These calculated values have been blurred a little, so none is exact.

Checked the approximate HSE06 binding energy Eb (> 0 is attractive) for neutral pair from neutral constituents for the La_Zr-Ti_Zr complex in monoclinic ZrO2 and got about 0.47 eV.
Checked the approximate HSE06 binding energy Eb (> 0 is attractive) for neutral pair from neutral constituents for the Ge_Al-Ti_Al complex in 2H-AlN and got about 0.95 eV.
For the binding energy Eb (> 0 is attractive) for neutral pair from neutral constituents for the In_Ga-V_Ga complex in zinc-blende GaAs (remark: In_Ga–v_Ga can rearrange into a lower defect; v_Ga can rearrange into a lower defect), the approximate HSE06 value is about 0.19 eV.
With approximate HSE06, the binding energy Eb (> 0 is attractive) for neutral pair from neutral constituents for the As_Ge-H_i complex in tetragonal GeO2 is about 1.11 eV.
For the binding energy Eb (> 0 is attractive) for neutral pair from neutral constituents of the Al_Si-C_i complex in diamond cubic Si (remark: Al_Si–C_i can rearrange into a lower defect), approximate HSE06 yields 1.4 eV.
The approximate HSE06 binding energy Eb (> 0 is attractive) for neutral pair from neutral constituents for Al on Ge's site next to a vacancy of Ge in diamond-cubic Ge (Fd-3m) (remark: Al_Ge–v_Ge(-2) may not be converged) is about 0.50 eV.
The binding energy Eb (> 0 is attractive) for neutral pair from neutral constituents obtained with approximate HSE06 for the B_Si-Fe_i complex in diamond cubic Si (Fd-3m, no. 227) is 1.4 eV.
Modelling the C_Al-H_i complex in α-Al2O3 with approximate HSE06, one finds that the binding energy Eb (> 0 is attractive) for neutral pair from neutral constituents is 5.44 eV.
For the Hf_Ge-Si_Ge complex in quartz-type GeO2, the binding energy Eb (> 0 is attractive) for neutral pair from neutral constituents expected from approximate HSE06 is -0.01 eV.
For Al on Zn's site next to interstitial H in zinc-blende ZnSe (F-43m), the binding energy Eb (> 0 is attractive) for neutral pair from neutral constituents at the approximate HSE06 level of theory is 2.1 eV.
The approximate HSE06 value of the binding energy Eb (> 0 is attractive) for neutral pair from neutral constituents for Al on Y's site next to Hf on Y's site in cubic Y2O3 (Ia-3) is about -0.1 eV.
The short answer is that the approximate HSE06 binding energy Eb (> 0 is attractive) for neutral pair from neutral constituents for the As_Si-B_Si complex in 4H-SiC is about 3.12 eV.
The approximate HSE06 binding energy Eb (> 0 is attractive) for neutral pair from neutral constituents for the Mg_Si-C_i complex in 4H-SiC (P6_3mc, no. 186) (remark: Mg_Si–C_i can rearrange into a lower defect) is 3.2 eV.
Approximate HSE06 puts the binding energy Eb (> 0 is attractive) for neutral pair from neutral constituents for the Si_Al-Ti_Al complex in corundum (Al2O3) at about 2.0 eV.
In this work, the binding energy Eb (> 0 is attractive) for neutral pair from neutral constituents for the Al_Hf-Ga_Hf complex in hafnium zirconium oxide HfZrO4 (Pc, no. 7, modeled as an ordered alloy) (remark: the host may rearrange around Al_Hf–Ga_Hf(0)) at the approximate HSE06 level is 1.69 eV.
